Estimated by a model fitted to DFT

Compound	Method	Remark	Separation work [J/m²]
Pd2B(110) grown on Ca3SiO(001)	ML-predicted r2SCAN+rVV10	this method failed a lab check: work of separation	2.4
V2GaC(0001) grown on NiB(010)	ML-predicted r2SCAN+rVV10	-	4.7
Re(0001) grown on TiSi(001)	ML-predicted r2SCAN+rVV10	-	4.2
Zn2SnO4(001) [spinel (100)] grown on CuGaO2(01-12)	ML-predicted r2SCAN+rVV10	-	1.7